Estimated by a model fitted to DFT

Crystal; Functional; Interface separation energy [J m-2]
Fm-3m HoTe(100) on Cmcm YGe(010); ML-predicted r²SCAN+rVV10; 1.18